Provenance: each value below was estimated by a machine-learned model emulating the named method, and none was calculated or measured. Some random noise has been added.

For YOF(0001) (rhombohedral oxyfluoride structure) coated with Pd(001), with 4.0e14 B atoms per square centimetre at the boundary (remark: not checked against measurements), we find the ML-predicted r2SCAN work of separation to be 0.42 J/m2.
In the case of the first-neighbour pair formed by the Zr_i defect and Ag substituting for Ge in germanium, the pair binding strength (energy by which the neutral pair lies below its separate neutral constituents) from ML-predicted HSE06 is 1.9 eV.
When Sn(100) deposited over 1 ML of O on fluorite-type CoSi2(110) (remark: this method has passed no lab check, and failed one on pairs that react) is treated with ML-predicted r2SCAN+rVV10, the relaxed adhesion energy (work per area to split the interface, minimized over which surface keeps the impurity) is 0.7 J/m2.
If you need the pair binding energy (energy of the isolated neutral defects minus that of the neutral pair) for the nearest-neighbour pair of Fe occupying one Ge site and Fe substituting for Si in SiGe, ordered as zinc blende (the real alloy is random), ML-predicted HSE06 gives 1.1 eV.
The neutral binding energy (referenced to the two isolated neutral defects, positive if pairing is favoured) that ML-predicted HSE06 assigns to the first-neighbour pair formed by a single O interstitial and Pt occupying one Ge site in germanium is 0.34 eV.
As for Li2SiO3(100) (lithium metasilicate structure) coated with Tl(0001), with B at a coverage of 1/3 ML at the boundary (remark: not checked against measurements), the separation energy per unit area (after relaxation, impurity kept on the side that minimizes the energy) with ML-predicted r2SCAN comes out at 0.2 J/m².
Result for Zn at an interstitial site attached to a vacant site bordered by two As in substitutional positions in silicon, ML-predicted HSE06 level, incremental binding energy (separate cluster and interstitial minus the combined complex, all neutral): 5.08 eV.
